Surrogate-model predictions

[ML-r²SCAN+rVV10] calcium magnesium nitride (0001) covered by lanthanum phosphide (100): ideal work of separation = 0.89 J/m2
[ML-r²SCAN+rVV10] yttrium tetraboride (100) covered by platinum(110): ideal work of separation = 4.56 J/m2
[ML-r²SCAN+rVV10] cubic cadmium selenide (110) covered by tantalum diantimonide (001) (remark: this method failed a lab check: work of separation): ideal work of separation = 1.41 J/m2
[ML-r²SCAN+rVV10] Pnma ZrGe(001) on P21/m PbTi3O7(100) (remark: this method failed a lab check: work of separation): ideal work of separation = 1.26 J/m2
[ML-r²SCAN+rVV10] Fm-3m ScAs(100) on Pm-3m CsCl(100) (remark: this method failed a lab check: work of separation): ideal work of separation = 0.35 J/m2
[ML-r²SCAN+rVV10] Zr2Se(100) covered by YAg(110): ideal work of separation = 1.77 J/m2
[ML-r²SCAN+rVV10] rhodium silicide (111) covered by Pd5B2(100): ideal work of separation = 3.11 J/m2
[ML-r²SCAN+rVV10] Cr(110) on NiSi(210) (MnP structure) (remark: this method has passed no lab check, and failed one on pairs that react): ideal work of separation = 3.67 J/m2
[ML-r²SCAN+rVV10] trimolybdenum silicide (110) covered by calcium(110): ideal work of separation = 2.44 J/m2
[ML-r²SCAN+rVV10] rhombohedral gallium oxide (0001) covered by titanium aluminide (101) (remark: this method failed a lab check: work of separation): ideal work of separation = 2.17 J/m2
[ML-r²SCAN+rVV10] Fm-3m Ag(111) on R32 Ni3S2(10-11): ideal work of separation = 1.4 J/m2
[ML-r²SCAN+rVV10] ZrMo2(111) covered by ScPt(110): ideal work of separation = 3.68 J/m2
[ML-r²SCAN+rVV10] nickel monoaluminide (110) covered by manganese aluminum (001): ideal work of separation = 3.51 J/m2
[ML-r²SCAN+rVV10] P-6m2 WC(11-20) on Fm-3m PbSe(110) (remark: this method failed a lab check: work of separation): ideal work of separation = 1.8 J/m2
[ML-r²SCAN+rVV10] Nb3Au(100) covered by niobium carbide (100): ideal work of separation = 3.24 J/m2
[ML-r²SCAN+rVV10] P63/mmc Cr2AlC(0001) on P63/mmc AlTi4N3(0001): ideal work of separation = 5.6 J/m2